Estimated by a model fitted to DFT

Within estimated r2SCAN+rVV10, NbRu(101) on Nb2GaC(10-10) is found to have a work of separation of 3.65 J/m2.
Within estimated r2SCAN+rVV10, P63/mmc Hf(0001) on P4/mmm TiAl(001) is found to have a work of separation of 4.34 J/m2.